| Formula | Symmetry | System | Functional | Remark | Result |
|---|---|---|---|---|---|
| Hf on a 4H-SiC(000-1) substrate | - | - | ML-r²SCAN | - | specific interfacial energy -0.47 J m⁻² |
| Ti/Ca-doped HfO2 glass (18 cation % Ti and 5 cation % Ca) | - | - | ML-r²SCAN | a learned potential made the glass | ε_s 20.3 |
| Y3AlO6 | Cmc2_1 | O vacancy hopping, ion charge: -2, path: the easiest | ML-HSE06 on a learned potential's paths | - | migration barrier 0.76 eV |
| Fe4Ge3F24 | R-3 | - | ML-r2SCAN+U | - | average electron effective mass 35 mₑ |